| formula | space group | case | functional | remark | result |
|---|---|---|---|---|---|
| YOF | P4/nmm | Pd on O's site, in the growth that favours it most | ML-r²SCAN with HSE06 band edges | further charges may be stable | defect formation enthalpy with the Fermi energy at midgap 3.74 eV |
| MgMoN2(10-12) deposited on CaNb2O4(100) | - | - | ML-r²SCAN+rVV10 with HSE06 band edges | - | barrier height for holes going from the film to the substrate 0.18 eV |
| C2 BaTi2O5(001) on Fm-3m LiH(100) | - | - | ML-r²SCAN+rVV10 with HSE06 band edges | - | barrier height for holes going from the film to the substrate -1.70 eV |
| NiAu10Zn2 | Fmmm | (1 3 3) surface | ML-DFT-r2SCAN | - | E_vac − E_F 5.01 eV |
| Ca2IrZn3Ga4 | P-4m2 | - | ML-DFT-r2SCAN | - | enthalpy of formation -0.43 eV per atom |
| CuHg2SnSe4 | Pmn21 | - | ML-HSE06+D3 | - | estimated band-gap energy 0.00 eV |
| Cs2Cu2PuS4 | P21 | - | ML-DFT-r2SCAN | - | estimated band-gap energy 0.24 eV |
| PbTiO3–Na0.5Ag0.5SbO3 heterointerface on SrTiO3(001) | - | - | an ML model of a dielectric-dependent hybrid+SOC | this method failed a lab check | barrier height for electrons going from the first layer to the second layer -1.53 eV |
| Ba64As19Ge17 metallic glass | - | - | ML-r²SCAN with HSE06's shift | a learned potential made the glass; this method failed a lab check | estimated Tauc gap 1.63 eV |
| TeO2(110) deposited on CdZnTe2(112) [zincblende (110)] | - | - | ML-r²SCAN+rVV10 with HSE06 band edges | - | barrier height for holes going from the film to the substrate -1.79 eV |
| Li3Ge3NbSi2O14 | P321 | (10-11) surface | ML-DFT-r2SCAN | - | surface formation energy 1.07 J/m² |
| a-Si0.62Y0.38O1.27N0.36 | - | - | ML-DFT-r2SCAN | a learned potential made the glass | estimated energy gap including band tails 3.76 eV |